Estimates for ideal, clean interfaces

* Cu (111)/Ta$_{2}$B (101): ML-r2SCAN+rVV10 (remark: this method has passed no lab check, and failed one on pairs that react) W$_{sep}$ 3.9 J/m²
* Tc (10$\bar{1}$0) deposited on Ru$_{5}$Si$_{3}$ (110): ML-r2SCAN+rVV10 W$_{sep}$ 4.8 J/m²